crystal; symmetry; method; remark; result
C15 YRh2 (100) on top of cubic CaTe (100); -; ML-r2SCAN+rVV10; this method failed a lab check; ideal work of separation (W_sep) 1.47 J/m2
tetragonal Sr2MnPt3Sn4; #115; ML-r2SCAN; without LO-TO splitting; highest phonon wavenumber at q = 0 (without LO–TO splitting) 191 cm⁻¹